Na3As(10-10) [P63/mmc] covered by LaAlO3(10-14) [R-3c] was studied in ML-r²SCAN+rVV10 with HSE06 band edges, where its hole barrier from LaAlO3 into Na3As equals -3.47 eV.
Within ML-r²SCAN+rVV10 with HSE06 band edges, Ca2ZnN2(001) [I4/mmm] covered by MgAl2Se4(0001) [R-3m] is found to have a hole barrier from MgAl2Se4 into Ca2ZnN2 of -1.75 eV.